{"formula": "Sr5RhB4", "sg": "P4/mmm", "xc": "ML-r²SCAN", "elastic constant (C12) [GPa]": 16}
{"formula": "C4H4CuIO2Ge", "sg": "P-1", "xc": "ML-r2SCAN+rVV10", "elastic constant (C12) [GPa]": 8}
{"formula": "Hf₂Sc₃Al₁₀", "sg": "No. 5", "xc": "ML-r²SCAN", "elastic constant (C12) [GPa]": 55}
{"formula": "PdNi₆Sn", "sg": "No. 74", "xc": "ML-r²SCAN", "elastic constant (C12) [GPa]": 159}
{"formula": "Bi2(IO3)3", "sg": "P-1", "xc": "ML-r²SCAN", "elastic constant (C12) [GPa]": 24}
{"formula": "Li₄UO₅", "sg": "No. 87", "xc": "ML-r²SCAN", "elastic constant (C12) [GPa]": 49}
{"formula": "MnNiGeMg", "sg": "No. 47", "xc": "ML-r²SCAN", "elastic constant (C12) [GPa]": 63}
{"formula": "LaPd2AsP", "sg": "I4/mmm", "xc": "ML-r²SCAN", "elastic constant (C12) [GPa]": 82}